Surrogate-model predictions

cubic LaPb3(100)/orthorhombic IrGe(001) interface
functional: ML-r2SCAN+rVV10
interfacial work of separation: 2.12 J m-2

PuBr3-type DyCl3(001)/tetragonal LaCuOS(102) interface
functional: ML-r2SCAN+rVV10
interfacial work of separation: 0.58 J m-2

trigonal Sb2Te(0001)/tetragonal Cu2WS4(001) interface
functional: ML-r2SCAN+rVV10
remark: this method failed a lab check: work of separation
interfacial work of separation: 0.28 J m-2

orthorhombic FeP2(010)/columbite-type CaNb2O6(010) interface
functional: ML-r2SCAN+rVV10
interfacial work of separation: 1 J m-2